Estimated by a model fitted to DFT

Formula, Symmetry, System, Functional, Migration barrier [eV]
Y2O3, Ia-3, "As migration by the vacancy mechanism, bixbyite, on O's site, paired with a vacancy of O, charge -1", estimated r2SCAN, 2.96